Approximate values from a learned model for real and hypothetical materials.

We ran ML-DFT-r2SCAN on Mg$_{3}$(SO$_{4}$)$_{2}$(OH)$_{2}$ (P4$_{3}$2$_{1}$2, no. 96) and found that its hole mass is 8.8 m_e.
We ran ML-DFT-r2SCAN on K$_{2}$HfTeO$_{6}$ (R3, no. 146) and found that its hole mass is 11.2 m_e.
We ran ML-r2SCAN+rVV10 on SrCaSmBiO$_{6}$ (Pc, no. 7) and found that its hole mass is 5.6 m_e.
When Cs$_{3}$Li$_{2}$LaInFe$_{2}$I$_{17}$ (P$\bar{3}$m1, no. 164) is calculated with ML-r2SCAN+U, the hole mass is 1.78 m_e.